Surrogate-model predictions for possibly hypothetical materials (not calculations)

formula & symmetry & system & functional & remark & result \\
\hline
ScPdGaSi & Cmc2$_1$ & - & ML-r2SCAN meta-GGA & - & predicted band gap 0.00 eV \\
amorphous Te53Ge30Hf12Al5 oxide & - & - & ML-r2SCAN+rVV10 & a learned potential made the glass & density 5.42 g/cm³ \\
β-Al0.75In0.5Ga0.75O3/β-AlGaO3 on β-Al0.75In0.25GaO3(001) & - & - & an ML model of a dielectric-dependent hybrid with spin–orbit coupling & this method failed a lab check & hole barrier from the first layer into the second 0.24 eV \\
a-Hf–W–O (14.6 at.% Hf, 14 at.% W and 71.3 at.% O) & - & - & ML-r2SCAN meta-GGA & a learned potential made the glass & static dielectric constant 12.6 \\
Ba$_3$TiS$_5$ (001)/Y$_3$Al$_5$O$_{12}$ (100) interface & - & - & ML-r2SCAN+rVV10 with HSE06 band edges & - & valence offset (film less substrate) 3.28 eV \\
Mg$_4$Ta$_2$O$_9$ (0001) on top of Sr$_3$P$_4$ (010) & - & - & ML-r2SCAN+rVV10 & this method failed a lab check & work of separation 1.10 J/m² \\
Ca$_4$Nb$_2$TeO$_{12}$ & R3m & Nb monovacancy (V$_\text{Nb}$) & ML-DD-RSH-CAM & further charges may be stable & transition level above valence band (+1/0) 1.84 eV \\
BO$_{18}$Zn$_{13}$ & P1 & neutral oxygen-site vacancy (V$_{O}$), O-rich regime & ML-r2SCAN+U & - & formation energy -0.03 eV \\
Rb$_2$MoF$_6$ & P2$_1$/c & - & ML-HSE06 hybrid DFT & - & predicted band gap 2.34 eV \\
ScTaPt$_6$ & P4/mmm & - & ML-r2SCAN meta-GGA & - & plasma frequency 1.98 eV \\
PrB$_2$O$_4$Br & P$\bar{1}$ & - & ML-r2SCAN+rVV10 & - & bulk modulus 69 GPa \\
AlVTe$_4$ & P2$_1$/c & - & ML-r2SCAN+U & - & formation energy -0.39 eV per atom \\